Estimates for ideal, clean interfaces

* V₃Sb(100) on top of Ti₂InN(0001): ML-estimated r2SCAN+rVV10 work per unit area to separate the interface into two free surfaces 3.89 J/m2
* gold(111) on top of Ca₂PI(0001): ML-estimated r2SCAN+rVV10 (remark: this method failed a lab check: work of separation) work per unit area to separate the interface into two free surfaces 0.34 J/m2
* HoMg(100) on top of tin(100): ML-estimated r2SCAN+rVV10 work per unit area to separate the interface into two free surfaces 2.39 J/m2
* Sb₂Te(0001) on top of cobalt monosilicide (100): ML-estimated r2SCAN+rVV10 work per unit area to separate the interface into two free surfaces 1.19 J/m2